Within ML-DFT-r2SCAN, Ca$_{2}$TiO$_{4}$(010) surface (space group Pbam) is found to have an ionization energy of 4.9 eV.
rhenium(IV) fluoride(001) surface (space group I4/mmm) was studied in ML-r2SCAN+rVV10, where its ionization energy equals 7.9 eV.
AlZrO$_{3}$(0001) surface (space group P$\bar{3}$1m) was studied in ML-r2SCAN+rVV10, where its ionization energy equals 4.7 eV.
K$_{2}$Li$_{2}$Cu$_{6}$Mg$_{2}$P$_{4}$S$_{13}$(001) surface (space group I222) was studied in ML-DFT-r2SCAN, where its ionization energy equals 4.1 eV.
Within ML-r2SCAN+U, the (101) surface of Tm2InFe3O9 (space group P4/mmm) (remark: 4f levels left out) is found to have an ionization energy of 5.7 eV.
Within ML-DFT-r2SCAN, ordered Ba$_{0.5}$Ca$_{0.5}$Sn$_{0.5}$Ge$_{0.5}$O$_{3}$(001) surface (space group P1) is found to have an ionization energy of 4.8 eV.
Within ML-DFT-r2SCAN, sodium metatantalate(01$\bar{1}$5) surface (space group R$\bar{3}$c) is found to have an ionization energy of 6.7 eV.
Within ML-r2SCAN+rVV10, Ga$_{2}$OI$_{4}$(1$\bar{1}$2) surface (space group P$\bar{1}$) is found to have an ionization energy of 6.4 eV.
CsAuTe(11$\bar{2}$0) surface (space group R$\bar{3}$) was studied in ML-r2SCAN+rVV10, where its ionization energy equals 4.0 eV.
Within ML-DFT-r2SCAN, BaO$_{3}$(100) surface (space group Aea2) is found to have an ionization energy of 4.0 eV.
Within ML-r2SCAN+U, Cu$_{11}$As$_{6}$O$_{26}$(1$\bar{1}$0) surface (space group P$\bar{1}$) is found to have an ionization energy of 7.0 eV.
Within ML-r2SCAN+rVV10, calcium gallium sulfide(0001) surface (space group R$\bar{3}$m) is found to have an ionization energy of 5.7 eV.
Within ML-DFT-r2SCAN, strontium gallate(100) surface (space group P4/mnc) is found to have an ionization energy of 6.0 eV.
The (110) surface of Rh2ScAlCr8S16 (space group P-4m2) was studied in ML-DFT-r2SCAN, where its ionization energy equals 5.3 eV.
KSrCeSbO$_{6}$(100) surface (space group F$\bar{4}$3m) was studied in ML-DFT-r2SCAN, where its ionization energy equals 4.6 eV.
scandium monosilicate(20$\bar{1}$) surface (space group C2/c) was studied in ML-DFT-r2SCAN, where its ionization energy equals 7.2 eV.
C$_{20}$H$_{38}$N$_{2}$O$_{8}$(110) surface (space group Pnn2) was studied in ML-r2SCAN+rVV10, where its ionization energy equals 5.5 eV.
Within ML-DFT-r2SCAN, Sr$_{2}$Ca$_{3}$Nb$_{2}$O$_{10}$(0001) surface (space group P$\bar{3}$1m) is found to have an ionization energy of 4.4 eV.
Within ML-DFT-r2SCAN, Sr$_{6}$TiRu$_{3}$TaO$_{18}$(0001) surface (space group R3) is found to have an ionization energy of 4.2 eV.
Within ML-DFT-r2SCAN, lanthanum oxide chloride(02$\bar{2}$1) surface (space group R$\bar{3}$m) is found to have an ionization energy of 6.4 eV.
Within ML-DFT-r2SCAN, PdPt$_{4}$S$_{5}$(210) surface (space group P4$_{2}$/mmc) is found to have an ionization energy of 5.7 eV.
Within ML-r2SCAN+rVV10, Co$_{2}$O(NO$_{3}$)F(21$\bar{3}$1) surface (space group R3) is found to have an ionization energy of 5.7 eV.
Within ML-DFT-r2SCAN, Ag$_{3}$MgNbO$_{5}$($\bar{2}$12) surface (space group P$\bar{1}$) is found to have an ionization energy of 5.5 eV.
The (010) surface of Ce2O(PO4)2 (space group Cmce) was studied in ML-DFT-r2SCAN, where its ionization energy equals 7.8 eV.
Be$_{6}$GeO$_{8}$(110) surface (space group P1) was studied in ML-DFT-r2SCAN, where its ionization energy equals 7.3 eV.
Within ML-DFT-r2SCAN, cupric tungstate(010) surface (space group P2/c) is found to have an ionization energy of 6.9 eV.
KSrTbMoO$_{6}$(110) surface (space group F$\bar{4}$3m) was studied in ML-DFT-r2SCAN (remark: 4f levels left out), where its ionization energy equals 5.7 eV.
BaCdAsH(001) surface (space group P4/nmm) was studied in ML-DFT-r2SCAN, where its ionization energy equals 3.5 eV.
Within ML-DFT-r2SCAN, Pb$_{3}$Lu$_{2}$O$_{6}$(01$\bar{1}$2) surface (space group R$\bar{3}$c) is found to have an ionization energy of 4.9 eV.
Within ML-DFT-r2SCAN, LiMnPbO$_{4}$(110) surface (space group P4$_{3}$22) is found to have an ionization energy of 5.0 eV.
Within ML-r2SCAN+U+rVV10, AlCr$_{2}$Sb$_{2}$RuO$_{12}$(100) surface (space group P4$_{2}$nm) is found to have an ionization energy of 6.7 eV.
Within ML-DFT-r2SCAN, AgBS$_{2}$O$_{8}$(102) surface (space group P4/ncc) is found to have an ionization energy of 7.5 eV.